Estimated by a model fitted to DFT

With ML-predicted r2SCAN+rVV10, we obtain for Ni (100) on top of Pd<sub>2</sub>B (101) an interfacial work of separation of 4 J/m^2. With ML-predicted r2SCAN+rVV10, we obtain for Cr (100) on top of Ge (110) (remark: this method failed a lab check: work of separation) an interfacial work of separation of 2.7 J/m^2.